Predictions of a model fitted to DFT for materials that may not exist:

Compound, Space group, Functional, Remark, Result
interface between HfMo2 and AlGaAs2 (001), -, ML-r²SCAN with HSE06 band edges, this method failed a lab check, barrier height ΦBn 0.8 eV
a-HfO2–crystalline Tc interface, -, ML-r²SCAN, a learned potential made the glass; this method failed a lab check, eWF 4.3 eV
LaPdCuGa2, I-4m2, ML-LDA, -, bulk modulus B0 108 GPa
Hf5N8RbSc2, P63/mmc, ML-r²SCAN, -, bulk modulus B0 193 GPa